However they are worded, all statements below give machine-learned estimates of the named method's results, not calculations or measurements. Some random noise has been added.

Note that the ML-r2SCAN dopant segregation energy (positive if the dopant prefers the semiconductor interior to every interface site) for oxygen at an interstitial site at the interface of Si(001) with an overlayer of amorphous Sn0.6Zn0.4O1.6 (remark: an idealized interface; a learned potential made the glass) is about -1.51 eV.
Evaluating the dopant segregation energy (best interface site relative to the semiconductor interior, negative if the interface is preferred) for Ni2Ge on Si(110) with the Ta_i defect at the interface (remark: an idealized interface) with ML-r2SCAN gives -2.8 eV.
The ML-r2SCAN functional places the interface segregation energy for a single bismuth atom replacing Si at an interface site in the amorphous Y0.6B0.4O1.5/Si(001) stack (remark: an idealized interface; a learned potential made the glass) at -0.6 eV.
Going by ML-r2SCAN, the bulk-to-interface segregation energy for substitutional bismuth on the Si site at the interface of SiGe(110) with an overlayer of ScGa (remark: an idealized interface) should be -1.13 eV.
Based on ML-r2SCAN, the energy of segregation (dopant at the optimal interface site minus dopant in the semiconductor) for the amorphous HfTiO4/Si(001) heterointerface hosting the Ti_i defect (remark: an idealized interface; a learned potential made the glass) is estimated at about -1.06 eV.
Based on ML-r2SCAN, the segregation energy per dopant atom for the Zn_i defect located at the Si(110)/CoSi2 boundary (remark: an idealized interface) is estimated at -1.88 eV.
ML-r2SCAN predicts the segregation energy (best interface site versus semiconductor bulk, negative values favour pile-up) for a single indium atom replacing Ge at the interface of ScCu on Ge(110) (remark: an idealized interface) to be -1.3 eV.
For tellurium on a host lattice site sitting between the amorphous Hf0.6Mg0.4O1.6 film and the Si(001) surface (remark: an idealized interface; a learned potential made the glass), the segregation energy (minimum dopant energy over interface sites minus its energy within the semiconductor) at the ML-r2SCAN level of theory is -0.65 eV.
